Machine-learning estimates, not calculations

The B<sub>Si</sub>-Be<sub>Si</sub> associate in Si-I was studied in ML-HSE06 (remark: shallow levels aren't counted), where its transition level above valence band (-2/-3) equals 0.74 eV.
Within surrogate HSE06, the Sn<sub>Zr</sub>-Zr<sub>O</sub> associate in monoclinic ZrO<sub>2</sub> (P2<sub>1</sub>/c, #14) (remark: shallow levels aren't counted) is found to have a transition level above valence band (+6/+4) of 1.87 eV.
Within ML-HSE06, the V<sub>Y</sub>-Fe<sub>i</sub> associate in bixbyite Y<sub>2</sub>O<sub>3</sub> (remark: shallow levels aren't counted) is found to have a transition level above valence band (+1/0) of 1.4 eV.
Within ML-predicted HSE06, the P<sub>O</sub>-Zr<sub>Zn</sub> associate in zincite (ZnO) (remark: shallow levels aren't counted) is found to have a transition level above valence band (+2/+1) of 0.44 eV.
Within ML-predicted HSE06, Al on Hf's site next to interstitial Ni in HfO2 (Pca21) (remark: shallow levels aren't counted) is found to have a transition level above valence band (-1/-3) of 5.63 eV.
The Nb<sub>Al</sub>-Ti<sub>Al</sub> associate in alpha-Al<sub>2</sub>O<sub>3</sub> (R-3c, #167) was studied in ML-HSE06 (remark: shallow levels aren't counted), where its transition level above valence band (+2/+1) equals 3.5 eV.
Within estimated HSE06, the Mg<sub>Hf</sub>-V<sub>Zr</sub> associate in ZrHfO<sub>4</sub> (Pc, #7) (chemically ordered alloy) (remark: shallow levels aren't counted) is found to have a transition level above valence band (0/-1) of 1.36 eV.
Within ML-predicted HSE06, the Be<sub>La</sub>-O<sub>i</sub> associate in hexagonal La<sub>2</sub>O<sub>3</sub> (remark: shallow levels aren't counted) is found to have a transition level above valence band (+2/+1) of 0.69 eV.
Within ML-HSE06, Mg on C's site next to interstitial N in C (Fd-3m) (remark: shallow levels aren't counted) is found to have a transition level above valence band (0/-1) of 2.85 eV.
The C<sub>N</sub>-Se<sub>N</sub> associate in 2H-AlN was studied in ML-HSE06 (remark: shallow levels aren't counted), where its transition level above valence band (+3/+2) equals 0.09 eV.
Within ML-estimated HSE06, the N<sub>i</sub>-Na<sub>i</sub> associate in diamond-cubic Ge (Fd-3m, #227) (remark: shallow levels aren't counted) is found to have a transition level above valence band (+1/0) of 0.14 eV.
Within ML-predicted HSE06, a vacancy of Si next to interstitial Li in 4H-SiC (P63mc) (remark: shallow levels aren't counted) is found to have a transition level above valence band (0/-1) of 1.5 eV.
The Fe<sub>In</sub>-N<sub>i</sub> associate in bixbyite In<sub>2</sub>O<sub>3</sub> was studied in ML-predicted HSE06 (remark: shallow levels aren't counted), where its transition level above valence band (+3/+2) equals 0.04 eV.
Within ML-HSE06, Fe on Ga's site next to Si on As's site in zinc-blende GaAs (F-43m) (remark: shallow levels aren't counted) is found to have a transition level above valence band (-1/-2) of 1.07 eV.
The Mn<sub>Hf</sub>-V<sub>O</sub> associate in hafnon (HfSiO<sub>4</sub>) was studied in ML-estimated HSE06 (remark: shallow levels aren't counted), where its transition level above valence band (+2/+1) equals 1.56 eV.
Within ML-estimated HSE06, the W<sub>Sr</sub>-V<sub>O</sub> associate in antiferrodistortive TiSrO<sub>3</sub> (remark: shallow levels aren't counted) is found to have a transition level above valence band (+4/+3) of 2.93 eV.
The Ge<sub>Ga</sub>-Ga<sub>i</sub> associate in wurtzite GaN (P6<sub>3</sub>mc, #186) was studied in surrogate HSE06 (remark: shallow levels aren't counted), where its transition level above valence band (+2/0) equals 2.9 eV.
Within ML-estimated HSE06, the Se<sub>P</sub>-Ti<sub>In</sub> associate in zinc-blende InP (F-43m, #216) (remark: shallow levels aren't counted) is found to have a transition level above valence band (+2/+1) of 0.47 eV.
A complex of O on the Sn site and a vanadium interstitial defect in cassiterite (SnO<sub>2</sub>) was studied in estimated HSE06 (remark: shallow levels aren't counted), where its transition level above valence band (+2/+1) equals 1.26 eV.
B on Mo's site next to interstitial Be in 2H-MoS2 (P63/mmc) was studied in ML-HSE06 (remark: shallow levels aren't counted), where its transition level above valence band (0/-1) equals 0.39 eV.
The Te<sub>O</sub>-Cr<sub>i</sub> associate in MgO (Fm-3m, #225) was studied in ML-predicted HSE06 (remark: shallow levels aren't counted), where its transition level above valence band (+3/+2) equals 1.86 eV.
The K<sub>Ca</sub>-N<sub>F</sub> associate in fluorite CaF<sub>2</sub> was studied in ML-predicted HSE06 (remark: shallow levels aren't counted), where its transition level above valence band (+3/+2) equals 0.67 eV.
Interstitial Co next to interstitial Cu in wurtzite BeO (P63mc) was studied in ML-predicted HSE06 (remark: shallow levels aren't counted), where its transition level above valence band (-1/-2) equals 8.36 eV.